Surrogate-model predictions

| compound | functional | work of separation [J m-2] |
|---|---|---|
| RuB2(100) (Pmmn) on Na(110) (Im-3m) | ML-predicted r2SCAN+rVV10 | 1.7 |